Surrogate-model predictions

[ML-estimated r²SCAN+rVV10] P63/m Sr3GaN3(10-11) on P42/mnm TiO2(100): work of separation W_sep = 1 J/m²